## CsZnScS3 [P-31c]
ML-r2SCANh results
ε_s: 11

## Ba2CaAg2 [P4/mbm]
ML-DFT-r2SCAN results
incompressibility: 23 GPa